Machine-learning estimates, not calculations

1. film of Cr2AlC (0001) [P6_3/mmc] on BeO (0001)B [P6_3mc]: ML-r2SCAN+rVV10 (remark: this method failed a lab check: work of separation) work of separation 2.48 J m-2
2. film of Mo3Ge (100) [Pm-3n] on YSi2 (11-20) [P6/mmm]: ML-r2SCAN+rVV10 work of separation 3.19 J m-2
3. film of KO (110) [Cmce] on CaF2 (110) [Fm-3m]: ML-r2SCAN+rVV10 work of separation 0.67 J m-2
4. film of WSi2 (101) [I4/mmm] on NaO (10-10) [P-62m]: ML-r2SCAN+rVV10 (remark: this method failed a lab check: work of separation) work of separation 2.55 J m-2
5. interface between Ag (001) and HfSi2 (101) (C49 type): ML-r2SCAN+rVV10 (remark: this method has passed no lab check, and failed one on pairs that react) work of separation 1.97 J m-2
6. film of LaRh2 (110) [Fd-3m] on Ti5Si3 (10-11) [P6_3/mcm]: ML-r2SCAN+rVV10 work of separation 4.02 J m-2
7. P213 ZrOS(110) on Fm-3m LiF(100): ML-r2SCAN+rVV10 work of separation 0.59 J m-2
8. interface between Pd (001) and B-ended HfB2 (0001) (aluminium diboride type): ML-r2SCAN+rVV10 (remark: this method has passed no lab check, and failed one on pairs that react) work of separation 4.59 J m-2
9. film of Cu (111) [Fm-3m] on Al (100) [Fm-3m]: ML-r2SCAN+rVV10 work of separation 3.04 J m-2
10. I4/mmm Ba4As2O(001) on Fd-3m Gd2Ti2O7(100): ML-r2SCAN+rVV10 work of separation 1.18 J m-2
11. film of NbN (10-10) [P-6m2] on LaYO3 (100) [Pnma]: ML-r2SCAN+rVV10 (remark: this method failed a lab check: work of separation) work of separation 1.39 J m-2
12. film of TaN (10-10) [P-62m] on Sr3P4 (110) [Fdd2]: ML-r2SCAN+rVV10 (remark: this method failed a lab check: work of separation) work of separation 2.65 J m-2
13. film of Y3Ge5 (010) [Fdd2] on Rh (100) [Fm-3m]: ML-r2SCAN+rVV10 work of separation 4.02 J m-2
14. film of Pd7Se2 (001) [P2_1/c] on Pd (100) [Fm-3m]: ML-r2SCAN+rVV10 work of separation 3.01 J m-2
15. film of SrPd2 (111) [Fd-3m] on BaO (100) [Fm-3m]: ML-r2SCAN+rVV10 (remark: this method failed a lab check: work of separation) work of separation 0.83 J m-2
16. film of Al (111) [Fm-3m] on Ag3AsSe3 (11-20) [R3c]: ML-r2SCAN+rVV10 (remark: this method failed a lab check: work of separation) work of separation 1.19 J m-2
17. Fm-3m Ir(111) on I-42d AgAlSe2(101): ML-r2SCAN+rVV10 (remark: this method failed a lab check: work of separation) work of separation 1.88 J m-2
18. film of Tl2O (0001) [R-3m] on HfO2 (001) [P4_2/nmc]: ML-r2SCAN+rVV10 work of separation 0.4 J m-2
19. film of Ru2Si (100) [Pnma] on Zr3Te (101) [I-4]: ML-r2SCAN+rVV10 work of separation 4.17 J m-2
20. film of NbTe2 (10-1) [C2/m] on YbIn (100) [Pm-3m]: ML-r2SCAN+rVV10 work of separation 1.56 J m-2
21. film of VTc (111) [Pm-3m] on DyCl3 (010) [Cmcm]: ML-r2SCAN+rVV10 (remark: this method failed a lab check: work of separation) work of separation 1.16 J m-2
22. I41/amd YSi2(103) on F-43m CuBr(110): ML-r2SCAN+rVV10 (remark: this method failed a lab check: work of separation) work of separation 0.84 J m-2
23. film of RuB2 (001) [Pmmn] on CdTe (110) [F-43m]: ML-r2SCAN+rVV10 (remark: this method failed a lab check: work of separation) work of separation 1.55 J m-2
24. Pnma CoB(110) on P-4m2 AlGaAs2(100) [zincblende (110)]: ML-r2SCAN+rVV10 (remark: this method failed a lab check: work of separation) work of separation 2.84 J m-2